Estimated by a model fitted to DFT

film of Pnma CoB (001) on P6/mmm YSi2 (10-11) by surrogate r2SCAN+rVV10 => work per unit area to separate the interface into two free surfaces 3.5 J m⁻²
film of Pm-3m CsPbCl3 (100) on Fd-3m Ge (100) by surrogate r2SCAN+rVV10 => work per unit area to separate the interface into two free surfaces 0.38 J m⁻²
Pm-3m PaIr3(111) on P63/mmc CuS(0001) by surrogate r2SCAN+rVV10 => work per unit area to separate the interface into two free surfaces 2.43 J m⁻²
C2/c Y2MoO6(010) on P21/c Sr2B2O5(001) by surrogate r2SCAN+rVV10 => work per unit area to separate the interface into two free surfaces 1.14 J m⁻²
film of P3_121 Te (10-10) on I4/mmm Na2HgO2 (001) by surrogate r2SCAN+rVV10 => work per unit area to separate the interface into two free surfaces 0.22 J m⁻²
film of R-3m CuAlO2 (01-12) on P-62m NaO (10-10) by surrogate r2SCAN+rVV10 => work per unit area to separate the interface into two free surfaces 1.55 J m⁻²
I41/amd Mo2N(001) on P63/mmc Mg(10-11) by surrogate r2SCAN+rVV10 => work per unit area to separate the interface into two free surfaces 2.64 J m⁻²
film of Pm-3m CuAu3 (100) on Fd-3m TiW (100) [bcc (100)] by surrogate r2SCAN+rVV10 => work per unit area to separate the interface into two free surfaces 4.01 J m⁻²
film of Im-3m Fe (110) on I-43d Bi4Si3O12 (110) by surrogate r2SCAN+rVV10 (remark: this method failed a lab check: work of separation) => work per unit area to separate the interface into two free surfaces 1.29 J m⁻²
film of I4/mcm Pt3Ge (101) on P6_3/mmc Ho (0001) by surrogate r2SCAN+rVV10 => work per unit area to separate the interface into two free surfaces 4.28 J m⁻²
Zr (0001) on Mo2N (001) (anti-anatase type) by surrogate r2SCAN+rVV10 (remark: this method has passed no lab check, and failed one on pairs that react) => reversible work per unit area to separate the interface into two free surfaces 4.3 J m⁻²
film of Cmcm CaTi2O4 (010) on I-42d CuBSe2 (110) by surrogate r2SCAN+rVV10 (remark: this method failed a lab check: work of separation) => work per unit area to separate the interface into two free surfaces 1.11 J m⁻²